# Learned estimates of DFT results for known or invented materials

cubic sodium fluoride (100)/rhombohedral KLaO2(10-14) stack
functional: ML-r2SCAN+rVV10 with HSE06 band edges
conduction offset (film less substrate): 0.24 eV

cubic zinc telluride (110)/cubic calcium fluoride (111) stack
functional: ML-r2SCAN+rVV10 with HSE06 band edges
conduction offset (film less substrate): -2.46 eV

Pnma Sb2S3(100) on I4/mmm Bi2O2Se(103)
functional: ML-r2SCAN+rVV10 with HSE06 band edges
conduction offset (film less substrate): 0.60 eV

hexagonal scandium oxysulfide (0001)/orthorhombic zinc monoantimonide (001) stack
functional: ML-r2SCAN+rVV10 with HSE06 band edges
conduction offset (film less substrate): 0.76 eV

tetragonal Rb2CaH4(001)/rhombohedral cadmium cyanamide (01-12) stack
functional: ML-r2SCAN+rVV10 with HSE06 band edges
conduction offset (film less substrate): 0.51 eV

rhombohedral nickel bromide (0001)/monoclinic alumina(100) stack
functional: ML-r2SCAN+rVV10 with HSE06 band edges
conduction offset (film less substrate): -2.76 eV

cubic xenon(100)/orthorhombic Si2CN4(100) stack
functional: ML-r2SCAN+rVV10 with HSE06 band edges
conduction offset (film less substrate): 0.67 eV

rhombohedral Ba3As2O8(01-12)/tetragonal copper indium diselenide (101) stack
functional: ML-r2SCAN+rVV10 with HSE06 band edges
conduction offset (film less substrate): 2.45 eV

cubic gallium nitride (110)/cubic ErAuSn(110) stack
functional: ML-r2SCAN+rVV10 with HSE06 band edges
remark: 4f levels left out
conduction offset (film less substrate): 0.61 eV

orthorhombic BaSiN2(010)/tin selenide (100) (Pnma) stack
functional: ML-r2SCAN+rVV10 with HSE06 band edges
conduction offset (film less substrate): 3.75 eV

cubic lithium chloride (100)/cubic scandium oxide (100) stack, coincidence cell 2
functional: ML-r2SCAN+rVV10 with HSE06 band edges
conduction offset (film less substrate): 1.70 eV

I-4 InPS4(100) on P42/mnm SnO2(110), fit 2
functional: ML-r2SCAN+rVV10 with HSE06 band edges
conduction offset (film less substrate): 2.40 eV

4H silicon carbide (10-10)/tetragonal tin dioxide (100) stack
functional: ML-r2SCAN+rVV10 with HSE06 band edges
conduction offset (film less substrate): 2.41 eV

Pnma YF3(010) on F-43m AlAs(110)
functional: ML-r2SCAN+rVV10 with HSE06 band edges
conduction offset (film less substrate): 2.18 eV

trigonal neodymium oxysulfide (01-11)/hexagonal cadmium sulfide (11-20) stack
functional: ML-r2SCAN+rVV10 with HSE06 band edges
remark: 4f levels left out
conduction offset (film less substrate): 1.70 eV

monoclinic xenon tetrafluoride (100)/monoclinic ditellurium pentoxide (001) stack
functional: ML-r2SCAN+rVV10 with HSE06 band edges
conduction offset (film less substrate): 0.44 eV